A fitted model's guesses for known or invented materials (not simulated directly).

glassy SiTaON (23 at.% Si, 11.3 at.% Ta, 47.9 at.% O and 17.7 at.% N) by ML-DFT (r2SCAN) (remark: a learned potential made the glass) → energy of formation per atom -2.31 eV per atom
amorphous Si56Al32La12 oxide by ML-DFT (r2SCAN) (remark: a learned potential made the glass) → energy of formation per atom -3.08 eV per atom
amorphous Y65Si27Ta8 oxide by ML-DFT (r2SCAN) (remark: a learned potential made the glass) → energy of formation per atom -3.47 eV per atom
amorphous As17Sb23Si7Se31Te22 by ML-r2SCAN+D3 (remark: a learned potential made the glass) → energy of formation per atom -0.07 eV per atom